These calculated values have been blurred a little, so none is exact

| formula | case | method | pairing energy ((Mg(Hf)–Zr(Hf))⁰ from Mg(Hf)⁰ + Zr(Hf)⁰, positive means attraction) [eV] |
|---|---|---|---|
| baddeleyite-type HfO2 | Zr-on-Hf substitution paired with a Mg-on-Hf substitution | approximate hybrid DFT (HSE06) | 0.28 |